Estimated by a model fitted to DFT

## Pm-3m CoGa(110) on I4122 CdAs2(110)
estimated r²SCAN+rVV10 results
remark: this method failed a lab check: work of separation
work of separation (WoS): 1.1 J/m2

## Fe2P-structured Pd2Si (11−21)/Zn (0001) interface
estimated r²SCAN+rVV10 results
remark: this method has passed no lab check, and failed one on pairs that react
interfacial cleavage energy: 2 J/m2

## cubic Rb2Se (110)/cubic SrO (100) interface
estimated r²SCAN+rVV10 results
work of separation (WoS): 0.3 J/m2

## I4/mmm Ca4P2O(001) on Fm-3m SnTe(100)
estimated r²SCAN+rVV10 results
work of separation (WoS): 1 J/m2

## hexagonal Tc (10-11)/β-Ta2N (10-10) interface
estimated r²SCAN+rVV10 results
work of separation (WoS): 4.7 J/m2

## orthorhombic SrSi6N8 (010)/orthorhombic Si2N2O (110) interface
estimated r²SCAN+rVV10 results
work of separation (WoS): 3 J/m2

## NiAl(110) on Mo-ended SrMoO3(001) (cubic perovskite structure)
estimated r²SCAN+rVV10 results
remark: this method has passed no lab check, and failed one on pairs that react
interfacial cleavage energy: 1.9 J/m2

## tetragonal Nb5Si3 (100)/face-centered cubic Au (111) interface
estimated r²SCAN+rVV10 results
work of separation (WoS): 3.5 J/m2

## cubic CdS (110)/tetragonal ZnF2 (110) interface
estimated r²SCAN+rVV10 results
work of separation (WoS): 0.4 J/m2

## Cd(0001) on WO2(100) (tugarinovite structure)
estimated r²SCAN+rVV10 results
remark: this method has passed no lab check, and failed one on pairs that react
interfacial cleavage energy: 0.8 J/m2

## Fm-3m MnS(100) on I4/mmm Ca2ZnN2(001)
estimated r²SCAN+rVV10 results
work of separation (WoS): 1.4 J/m2

## Sr(001) on KCl(110) (rock salt structure)
estimated r²SCAN+rVV10 results
remark: this method failed a lab check: a work of adhesion's change between two substrates
interfacial cleavage energy: 0.4 J/m2

## MgCu2-type YPt2 (111)/cubic HfO2 (111) interface
estimated r²SCAN+rVV10 results
remark: this method failed a lab check: work of separation
work of separation (WoS): 1.6 J/m2

## P63/mmc Lu(0001) on Fm-3m Pb(111)
estimated r²SCAN+rVV10 results
work of separation (WoS): 2.2 J/m2

## α-Co2Si (001)/hexagonal Re (0001) interface
estimated r²SCAN+rVV10 results
work of separation (WoS): 4.9 J/m2

## cubic AgCl (100)/cubic LiCl (100) interface
estimated r²SCAN+rVV10 results
work of separation (WoS): 0.3 J/m2

## orthorhombic Cu2GeTe3 (010)/polar orthorhombic ZrO2 (110) interface
estimated r²SCAN+rVV10 results
remark: this method failed a lab check: work of separation
work of separation (WoS): 0.6 J/m2

## orthorhombic PtSi (100)/rhombohedral InSe (0001) interface
estimated r²SCAN+rVV10 results
remark: this method failed a lab check: work of separation
work of separation (WoS): 0.4 J/m2

## orthorhombic BaPd (010)/orthorhombic HfSi2 (010) interface
estimated r²SCAN+rVV10 results
work of separation (WoS): 1.6 J/m2

## Pnma PbCl2(001) on P-3m1 CaMg2As2(0001)
estimated r²SCAN+rVV10 results
work of separation (WoS): 0.8 J/m2

## D03 LaMg3 (100)/cubic BaS (100) interface
estimated r²SCAN+rVV10 results
remark: this method failed a lab check: work of separation
work of separation (WoS): 0.6 J/m2

## rock salt-structured CaO (001)/Pb (111) interface
estimated r²SCAN+rVV10 results
remark: this method failed a lab check: a work of adhesion's change between two substrates
interfacial cleavage energy: 0.5 J/m2

## R-3c Ti2O3(11-20) on Cmmm Ta5B6(010)
estimated r²SCAN+rVV10 results
work of separation (WoS): 2.7 J/m2

## cubic PtAl (100)/cubic Ir (110) interface
estimated r²SCAN+rVV10 results
work of separation (WoS): 3.9 J/m2